Estimates, from a fitted model

Columns: ML-estimated c-axis lattice constant [nm]; ML-estimated mean atomic volume [Å³]; ML-estimated Debye temperature [K]; ML-estimated melting point [kelvin]
TmB2C [R-3m]: 1.086 10.52 573 2700
CNi0.07O3Sr0.93 [R-3c]: 1.296 12.57 421 1400
Sr2Ni(OH)2 [I4/mmm]: 1.494 13.55 355 1300
Zr1.55Nb0.45Al0.5Sn0.5C [P63/mmc]: 1.705 16.63 469 2400
YbCu6.7Si5.3 [I4/mmm]: 0.899 13.82 386 1300
NdCo2Au2 [I4/mmm]: 1.011 17.57 223 1500
CeCaPO [R-3m]: 1.867 20.9 341 2200
Cs0.98Rb0.02TiBr3 [I4/mmm]: 0.816 32.3 139 1000
CeSb2Pt [P4/nmm]: 1.015 24.5 217 1600
NaLi5In4 [R3m]: 1.667 20.4 260 840
Sr2PtN2 [I4/mmm]: 1.007 19.05 291 1600
ZnBi2O4 [I41/amd]: 0.932 15.55 245 1200
EuIr5 [P6/mmm]: 0.3999 17.28 269 2400
LaCoSn3 [I4mm]: 1.027 23.2 254 1300
SmRh2SnIn [I4/mmm]: 0.978 20.0 248 1600
K1.5Na0.5MgC2O6 [R-3m]: 1.928 12.08 459 1000